Cs₂NaV₂AuS₇ (#143) was studied in ML-r2SCAN and r2SCAN+rVV10, where its electronic dielectric constant equals 4.8.

Ta₃Ag on amorphous Al₂O₃, with 2 O/nm² at the interface was studied in ML-r²SCAN (remark: a learned potential made the glass), where its unrelaxed interfacial separation energy per unit area equals 2.2 J/m2.